Estimates, from a fitted model

Columns: ML-estimated formation enthalpy [eV per atom]; ML-estimated shear modulus μ [GPa]; ML-estimated Debye temperature [K]; ML-estimated volume per atom [Å³]
NbHg = 0.06 62 259 18.70
calcium pyroarsenate = -2.37 44.1 461 13.39
NNaOSi = -1.97 64 677 11.78
In3Mn = -0.04 27.8 212 21.3
Fe3K2O15Sn2W3 = -1.97 34.3 313 14.02
I3N = 0.35 5.3 102 36.8
Br10CaCs2Fe2 = -1.41 5.8 121 35.2
CrSnS4 = -0.65 27.5 279 20.2
KLi2B3F12 = -3.22 8.8 270 12.56
HO2Pr = -2.80 39.2 354 12.40
B2Er2Nb3O15Yb = -3.29 71 468 11.38
Pb3Sr4 = -0.60 16.5 158 36.7
Sr3CdGa2Te3S4 = -1.39 19.6 210 27.5
BrSeTb = -2.14 15.6 176 30.4
yttrium oxyborate = -3.70 68 512 12.75
AlOsSn = -0.25 86 343 16.96
Cu3W = 0.19 69 328 12.83
NdCd0.1Co0.9O2.992 = -2.56 79 438 11.02
rubidium hafnium chloride (Fm-3m, #225) = -2.30 8.0 161 29.1
GaNa2 = -0.06 8.9 227 27.2
V2BO6 = -2.44 32.6 438 11.94
Ga3V (P4_2/mnm, #136) = -0.18 79 426 15.25
In2Se7Si2 = -0.61 15.3 196 26.3
ZrFeW = -0.15 70 316 16.29